Machine-learning estimates, not calculations

Q: What does ML-predicted HSE06 give for Sn on Hf's site next to interstitial Fe in monoclinic HfO2 [P21/c] (remark: shallow levels aren't counted)?
A: The energy of the +3/+2 transition above the valence band top is 1.82 eV.